Properties predicted by machine learning for real and hypothetical materials (not first-principles results):

Formula & Space group & Theory & (ρλ)_max (worst transport axis) [×10⁻¹⁶ Ω m²] \\
\hline
rhombohedral AsSb$_3$Te$_3$ & R3m & ML-r2SCAN+rVV10 & 579 \\
orthorhombic AlMo$_3$PtZr & Pmmm & ML-r2SCAN & 19.0 \\
orthorhombic Li$_2$Sm$_2$Sn$_3$ & Cmcm & ML-r2SCAN & 91 \\
monoclinic C$_3$P$_3$Sc$_2$Ti$_4$ & C2/c & ML-r2SCAN & 36.6 \\